Estimated by a model fitted to DFT

Q: What does estimated HSE06 give for Y on Hf's site next to interstitial Li in HfO2 in Pca21 (remark: shallow levels aren't counted)?
A: The transition level below conduction band (0/-2) is 0.47 eV.

Task: estimate the ML-HSE06 result for Te on Si's site next to interstitial Co in diamond cubic Si in Fd-3m (remark: shallow levels aren't counted).
Answer: transition level below conduction band (+3/+2) 1.01 eV

Task: estimate the estimated HSE06 result for Na at an interstitial site neighboring Mn at the Ge position in zincblende Si0.5Ge0.5 in F-43m, #216 (chemically ordered alloy) (remark: shallow levels aren't counted).
Answer: transition level below conduction band (+1/0) 0.67 eV

Task: estimate the surrogate HSE06 result for Y at the Ga position neighboring W at the Ga position in alpha-gallium nitride (remark: shallow levels aren't counted).
Answer: transition level below conduction band (+1/0) 0.3 eV

Q: What does surrogate HSE06 give for F at an interstitial site neighboring Ca at the Al position in sapphire (alumina) (remark: shallow levels aren't counted)?
A: The transition level below conduction band (+2/+1) is 7.85 eV.

Q: What does surrogate HSE06 give for P on C's site next to Zn on Si's site in 4H-SiC in P63mc (remark: shallow levels aren't counted)?
A: The transition level below conduction band (0/-1) is 2.47 eV.

Q: What does ML-estimated HSE06 give for Ni at an interstitial site neighboring a substitutional In atom in diamond-cubic germanium (remark: shallow levels aren't counted)?
A: The transition level below conduction band (0/-1) is 0.44 eV.

Task: estimate the ML-HSE06 result for a N self-interstitial neighboring Fe at an interstitial site in wurtzite aluminum nitride (remark: shallow levels aren't counted).
Answer: transition level below conduction band (+3/+2) 5.11 eV